Surrogate-model predictions

crystal & theory & remark & work of separation W$_{sep}$ [J/m2] \\
\hline
ZnTiO$_{3}$(0001) (R$\bar{3}$) with a NdB$_{6}$(111) (Pm$\bar{3}$m) overlayer & ML-r2SCAN+rVV10 & this method failed a lab check: work of separation & 1.22 \\
Fm-3m HfO2(111) on P42/ncm AuI(001) & ML-r2SCAN+rVV10 & - & 0.26 \\
MoO$_{2}$(001) (P4$_{2}$/mnm) with a Ca(111) (Fm$\bar{3}$m) overlayer & ML-r2SCAN+rVV10 & - & 2.57 \\
PdSb$_{2}$(110) (Pa$\bar{3}$) with a Mo(110) (Im$\bar{3}$m) overlayer & ML-r2SCAN+rVV10 & - & 3.27 \\
fluorite-type BaF$_{2}$(111) covered by Au(111) & ML-r2SCAN+rVV10 & this method failed a lab check: a work of adhesion's change between two substrates & 0.46 \\
ZrS$_{3}$(001) (P2$_{1}$/m) with a TaN(100) (Fm$\bar{3}$m) overlayer & ML-r2SCAN+rVV10 & this method failed a lab check: work of separation & 1.41 \\
Cu(110) (Fm$\bar{3}$m) with a Nb$_{3}$Te(100) (Pm$\bar{3}$n) overlayer & ML-r2SCAN+rVV10 & - & 3.58 \\
YZn(110) (Pm$\bar{3}$m) with a Nb(110) (Im$\bar{3}$m) overlayer & ML-r2SCAN+rVV10 & - & 2.93 \\